Values estimated by a neural network for materials that may not exist:

Sr2Si3O8 (space group P21) by ML-HSE06 → electronic permittivity 2.52